hexagonal ZrYN$_{2}$ in P6$_{3}$/mmc by ML-r2SCAN, quasi-harmonic to first order => mean linear thermal expansion coefficient at room temperature from r2SCAN 6.9 ppm/K
tetragonal Co$_{6}$Sc$_{2}$B in I4/mmm by ML-r2SCAN meta-GGA => average linear thermal expansivity at room temperature 11.3 ppm/K
Zr4Os2C in Fd-3m by ML-r2SCAN, quasi-harmonic to first order => mean linear thermal expansion coefficient at room temperature from r2SCAN 6.4 ppm/K
orthorhombic Hf$_{2}$AlTlO$_{7}$ in Cmcm by ML-r2SCAN meta-GGA => average linear thermal expansivity at room temperature 5.8 ppm/K